{"formula": "ordered WSe₀.₅S₁.₅", "sg": "Pm, #6", "xc": "ML-r2SCAN+rVV10", "heat capacity per unit mass at constant volume and 298 K [J/(g K)]": 0.237}
{"formula": "Mg₆TeGa", "sg": "P4/mmm, #123", "xc": "ML-r2SCAN meta-GGA", "largest principal value of ω_p [eV]": 6.04}
{"formula": "Si₃₄C₆₆ glass (mass density 2.342 g cm⁻³)", "xc": "ML-r2SCAN+rVV10", "remark": "a learned potential made the glass; the potential biases the coordination", "average CN": 3.5}
{"formula": "Zn₂Ge₇Pb₂WO₂₁", "sg": "I4₁md, #109", "xc": "ML-r2SCAN meta-GGA", "Θ_D [K]": 424}